Estimates, from a fitted model

ML-estimated Young's modulus [GPa]
Zr6AlSiC4, 280
Hf2GeC [P63/mmc, #194], 249
Fe2Pt2O7, 228
Zr2Ti3B3Sb2 [Fm-3m, #225], 243
Lu3Al2C, 143
TmZn16Cu10, 155
Rh5Al3, 240
Ta0.324V0.216Fe0.37Rh0.09, 252
Ga0.25Cu2Ge0.75Se3, 62
Na2Sm9Ta3Te4O30, 126
Hf0.59Nb0.41B2, 553
Gd5Mg5Ge12Fe4Si6, 139
WC0.207Ir0.8, 392
Cu2Ga0.02Ge0.98Se3, 58
Hf0.6Nb0.4B2, 552
Rb4La2Mg2SnO8, 90